Within ML-r2SCAN+U, Mg11Ni24VO36 (Cmmm) is found to have a ferromagnetic stabilization energy relative to the lowest competing magnetic order of -82 meV per magnetic atom.

La3V4RhO15 (P21/m) was studied in ML-r2SCAN+U, where its ferromagnetic stabilization energy relative to the lowest competing magnetic order equals -2 meV per magnetic atom.